Properties predicted by machine learning (not calculations):

ML-hybrid DFT (HSE06) gives Rh₃Sc₁₀Am₆O₁₅ [R3̄, No. 148] a predicted band gap of 0.00 eV.

ML-DFT (r2SCAN) gives Ag alloyed with Sr (T = 600 K) a free energy of segregation to grain boundaries of -0.90 eV.

ML-DFT (r2SCAN) predicts that a film of crystalline AuNb on amorphous alumina (remark: a learned potential made the glass; this method failed a lab check) has an effective work function of 4.33 eV.

ML-hybrid DFT (HSE06) gives Fe on Mg's site in MgCd4S5 [I-4] (remark: further charges may be stable) a transition level above valence band (+1/0) of 0.96 eV.

ML-DFT (r2SCAN) predicts that Li2CuAsO4 [P-1] has a static permittivity of 7.2.

ML-r2SCAN+rVV10 predicts that a Ca₃SnO (110)/ErAuSn (110) junction (remark: this method failed a lab check) has a work of separation of 1.48 J/m².

ML-DFT (r2SCAN) gives In₂ZnSr₃ [C2, No. 5] a resistivity at 300 K of 76 μΩ cm.

ML-RPBE predicts that the chalcopyrite SnMgP₂ (213) surface has an adsorption energy of CO by RPBE of -0.46 eV.

ML-hybrid DFT (HSE06) gives Ga₂MgCa₂S₆ [Cmm2, No. 35] a predicted band gap of 3.39 eV.

ML-hybrid DFT (HSE06) predicts that Bi2CuO4 [P-1] has an electronic permittivity of 5.52.

ML-r2SCAN with HSE06 band edges gives Ga on Al's site in Al3GaP4 [P-43m] (in the growth that favours it most) (remark: further charges may be stable) a formation energy with Fermi level in mid gap of -0.03 eV.

ML-hybrid DFT (HSE06) predicts that CuNaKAsO₄ [C2/c, No. 15] has an electronic permittivity of 2.79.